Estimated by a model fitted to DFT

hexagonal titanium(10-11) deposited on cubic SrPd2(100) by ML-r²SCAN+rVV10 => W_sep 3.37 J/m2
hexagonal nickel arsenide (10-10) deposited on Mn5Si3-type Y5Si3(10-10) by ML-r²SCAN+rVV10 => W_sep 2.95 J/m2
zinc-blende boron nitride (110) deposited on tetragonal bismuth oxyfluoride (001) by ML-r²SCAN+rVV10 => W_sep 1.25 J/m2
orthorhombic magnesium heptaboride (010) deposited on cubic perovskite rubidium germanium iodide (110) by ML-r²SCAN+rVV10 => W_sep 1.45 J/m2